ML estimates for real and hypothetical materials (not calculations)

Q: What does ML-r2SCAN+U give for PbNi3(Ta2O7)2 (P2_1/c)?
A: The elastic modulus c11 is 292 GPa.

Q: What does ML-DFT (r2SCAN) give for LaNiZn11 (C2/m)?
A: The lowest plasmon energy is 12.6 eV.